These notes report only estimates from a machine-learned model of what the named methods would give, not calculations or measurements. Some random noise has been added.

The binding energy (neutral pair from neutral constituents, isolated defects minus complex) for Au_{Si}-Y_{Si} in Si-I, according to ML-DFT-HSE06, is 1.7 eV.
Result for the dopant-decorated vacancy As2V in diamond cubic Si (Fd-3m), ML-DFT-HSE06 level, total binding energy (neutral cluster relative to all its separate neutral parts, positive if bound): about 3.5 eV.
The entry for the Fe_i defect held at a dopant-vacancy complex of composition Sb3V in diamond cubic silicon records the ML-DFT-HSE06 trap binding energy (last interstitial only, all species neutral, positive if trapped) as about 1.9 eV.
With exchange and correlation described by ML-DFT-HSE06, the association energy (isolated defects minus complex) for neutral defects for the Bi_Ge-In_Ge complex in α-germanium is 1.29 eV.
If you need the binding energy (positive if they attract) (between neutral defects) for the C_i–Au_Ge complex in diamond-cubic Ge (Fd-3m), ML-DFT-HSE06 gives 0.8 eV.
The ML-DFT-HSE06 data give the binding energy (positive = bound) for neutral pair from neutral constituents for a defect pair of an interstitial O atom and Zr substituting for Ge in zinc-blende SiGe (ordered arrangement of the alloy atoms) as 2.1 eV.
The interstitial detachment energy (cost of moving the added interstitial far from the cluster, all species neutral) obtained with ML-DFT-HSE06 for the Co interstitial trapped by the vacancy-centred Ga2V cluster in diamond cubic Si is about 2.7 eV.
At the ML-DFT-HSE06 level, the pair binding energy for neutral pair from neutral constituents (energy cost of separating the pair) for Ag_{Ge}-C_{Ge} in diamond-cubic Ge is 0.43 eV.
If you need the pairing energy for neutral defects (positive means attraction) for B_i-Mn_Si in zinc blende SiGe (F-43m, No. 216, ordered arrangement of the alloy atoms), ML-DFT-HSE06 gives about 3.4 eV.
With exchange and correlation described by ML-DFT-HSE06, the pairing energy for neutral defects (positive if bound) for Mo on Si's site next to interstitial B in diamond cubic Si (Fd-3m) is 2.6 eV.
The ML-DFT-HSE06 value of the E_bind for neutral pair from neutral constituents (positive = bound) for the (S_Si–Co_Si) defect complex in Si-I is 2.58 eV.
For reference, the ML-DFT-HSE06 binding energy (energy cost of separating the pair) for neutral defects for interstitial Cu paired with a Ba-for-Si substitution in zinc-blende Si$_{0.5}$Ge$_{0.5}$ (an ordered alloy) is about 2.17 eV.
The ML-DFT-HSE06 value of the complex binding energy (neutral pair from neutral constituents, isolated defects minus complex) for the complex formed by a S interstitial defect and Al on a lattice site in diamond-cubic germanium is 0.6 eV.
